Predictions of a model fitted to DFT (not calculations)

1. monoclinic MnGe6Au in C2/c: ML-r2SCAN meta-GGA elastic constant (C12) 48 GPa
2. yttrium gallium garnet (YGG): ML-r²SCAN shifted to the HSE06 gap refractive index at 589 nm 1.9
3. monoclinic BiBO3 (bismuth orthoborate) in P21/c: ML-r2SCAN meta-GGA isochoric specific heat at 298 K 0.31 J/(g K)
4. monoclinic K5NaBr6 in C2/m: ML-r²SCAN+rVV10 distance to the next valence band 0.00 eV
5. rhombohedral Li3Al3WO8 in R-3m: ML-r2SCAN meta-GGA electron mass (in the ab plane) 4 m_e
6. orthorhombic WCoRuRh in Pmmm: ML-r2SCAN meta-GGA mean sound speed 3.7 km/s
7. Ca4Al6O12Te in I-43m: ML-r2SCAN meta-GGA vibrational free energy (1000 K) -199 meV/atom
8. rhombohedral Na3Sn2ClF6 in R-3c, Ga atom occupying a Sn lattice site (Ga_Sn): ML-HSE06 hybrid DFT (remark: further charges may be stable) transition level below conduction band (0/-1) 2.1 eV